Estimated by a model fitted to DFT

[ML-estimated r²SCAN+rVV10] HfC (100)/Ir3Si (101) stack: W_sep = 3.37 J/m2
[ML-estimated r²SCAN+rVV10] PtTe (0001)/CaSb2O6 (11-20) stack (remark: this method failed a lab check: work of separation): W_sep = 0.43 J/m2
[ML-estimated r²SCAN+rVV10] P6/mmm AlB2(10-12) on I4/mmm Ba2SnO4(001) (remark: this method failed a lab check: work of separation): W_sep = 1.57 J/m2
[ML-estimated r²SCAN+rVV10] Fm-3m Cu(111) on Fm-3m YB12(110): W_sep = 3.25 J/m2
[ML-estimated r²SCAN+rVV10] I4/mmm NbGa3(101) on Pm-3m PrCd(100): W_sep = 2.82 J/m2
[ML-estimated r²SCAN+rVV10] NiAl (111)/Co2MnSi (111) stack: W_sep = 5.59 J/m2
[ML-estimated r²SCAN+rVV10] P6/mmm LaCu2(0001) on I41/amd Sn(100): W_sep = 1.88 J/m2
[ML-estimated r²SCAN+rVV10] SrPd2 (100)/Co2FeAl (110) stack: W_sep = 2.77 J/m2
[ML-estimated r²SCAN+rVV10] Mg (0001)/BaGeO3 (001) stack (remark: this method failed a lab check: work of separation): W_sep = 0.67 J/m2
[ML-estimated r²SCAN+rVV10] RbI (110)/B2O3 (01-11) stack: W_sep = 0.25 J/m2
[ML-estimated r²SCAN+rVV10] Pm-3m VIr3(100) on F-43m CdS(100) (remark: this method failed a lab check: work of separation): W_sep = 3.07 J/m2
[ML-estimated r²SCAN+rVV10] cubic ZnS (100)/ZrSe3 (101) stack: W_sep = 0.59 J/m2
[ML-estimated r²SCAN+rVV10] P63/mmc Hf(10-11) on R-3m RbTbSe2(0001) (remark: this method failed a lab check: work of separation): W_sep = 0.4 J/m2
[ML-estimated r²SCAN+rVV10] Fm-3m Co2FeAl(111) on Pm-3m TbZn(110): W_sep = 3.72 J/m2
[ML-estimated r²SCAN+rVV10] Pm-3m HoHg(100) on Fd-3m LaRu2(100): W_sep = 3.38 J/m2
[ML-estimated r²SCAN+rVV10] ScS (100)/Cs2TeCl6 (111) stack (remark: this method failed a lab check: work of separation): W_sep = 0.97 J/m2
[ML-estimated r²SCAN+rVV10] MnAs (10-10)/HfMo2 (100) stack: W_sep = 3.14 J/m2
[ML-estimated r²SCAN+rVV10] LaCd (111)/In2Si2O7 (110) stack (remark: this method failed a lab check: work of separation): W_sep = 2.27 J/m2
[ML-estimated r²SCAN+rVV10] Fm-3m HfB12(111) on C2/m NbSb2(001): W_sep = 4.1 J/m2
[ML-estimated r²SCAN+rVV10] NbRu (101)/Pd3S (001) stack: W_sep = 3.26 J/m2
[ML-estimated r²SCAN+rVV10] NbAs2 (20-1)/Rb2Se (110) stack (remark: this method failed a lab check: work of separation): W_sep = 0.62 J/m2
[ML-estimated r²SCAN+rVV10] Fd-3m HfMo2(111) on Pm-3m MgPd(111): W_sep = 3.62 J/m2
[ML-estimated r²SCAN+rVV10] Fd-3m LaRh2(100) on Fm-3m LaBi(100): W_sep = 1.79 J/m2
[ML-estimated r²SCAN+rVV10] In (101) on V2C (111) (ζ-Fe2N structure) (remark: this method has passed no lab check, and failed one on pairs that react): W_sep = 2.46 J/m2
[ML-estimated r²SCAN+rVV10] Cr(110) on Ti5Si3(10−10) (Mn5Si3 structure) (remark: this method has passed no lab check, and failed one on pairs that react): W_sep = 4.51 J/m2
[ML-estimated r²SCAN+rVV10] HoTl (110)/rhombohedral Al2O3 (01-12) stack (remark: this method failed a lab check: work of separation): W_sep = 1.45 J/m2
[ML-estimated r²SCAN+rVV10] Cu2SnTe3 (101)/cubic ZrO2 (111) stack (remark: this method failed a lab check: work of separation): W_sep = 0.52 J/m2
[ML-estimated r²SCAN+rVV10] P4/nmm BiOCl(001) on I4/mmm Ba3In2O6(001): W_sep = 0.3 J/m2
[ML-estimated r²SCAN+rVV10] Ti2GaC (0001)/Ti (0001) stack: W_sep = 4.39 J/m2
[ML-estimated r²SCAN+rVV10] Pm-3m RuAl(110) on Pnma SrY2O4(001) (remark: this method failed a lab check: work of separation): W_sep = 1.44 J/m2
[ML-estimated r²SCAN+rVV10] V2GaC (10-10)/Na (110) stack: W_sep = 0.94 J/m2
[ML-estimated r²SCAN+rVV10] MoC (10-10)/NbRh3 (110) stack: W_sep = 4.97 J/m2